Estimates, from a fitted model

Columns: ML-estimated energy of formation [eV per atom]; ML-estimated melting point [K]
Na3HgAu3I14: -0.46 530
CsCeF4: -3.94 1300
Fe1.6In0.4O3: -1.71 1700
TlAgS2: -0.19 880
Pr2ZrO5: -3.79 2500
B3Pd2: -0.17 1600
GdSeBr (space group Pmmn): -2.12 1500
NaHI2: -0.78 420
Sn2O: -0.84 860
CdHfF6: -3.42 1200
Li2Y2Hf3O10: -3.58 2300
CrGaPd2: -0.46 1400
BrSc (space group P42/ncm): -1.44 1400
FeAsS4: -0.30 910
AgNdF4: -3.25 1100
Cs2CeBr6 (space group Fm-3m): -2.09 930
K2NbPt6: -0.39 1600
Li3CO3F: -2.34 1000
Li3Ni4Mo6I3O28: -1.69 1200
BiTeF: -1.13 880
SRu: -0.44 1700
GdMn: -0.09 1300
CuI2: -0.23 650
H2Te: 0.10 330
WZr2O6: -3.13 2300
Ba3PN: -0.96 1300
Zr3N: -1.07 2200
Ge2S: -0.24 860
H2CIO: -0.45 410
EuV2FeAg6S11: -0.66 1100
PdIr3: 0.03 2200
YbAl0.9Dy0.1O2.982: -3.64 2300